Estimates, from a fitted model

# ML-estimated high-frequency relative permittivity; ML-estimated E_g [eV]; ML-estimated thermal conductivity [W/(m K)]; ML-estimated static permittivity; ML-estimated highest phonon frequency [wavenumbers]
Ge2 S1 Sb2 Te4, 32, 0.65, 0.497, 112, 230
Ag1 F3 Mn1, 2.5, 4.64, 1.72, 9.8, 430
Ga1 Rb1 Se2, 4.5, 2.71, 1.47, 8.3, 270
Be1 La1 Se3 Tl1, 6.9, 2.13, 0.73, 17.4, 440
AgGaSe₁.₈₅S₀.₁₅, 6.9, 1.84, 0.66, 9.9, 310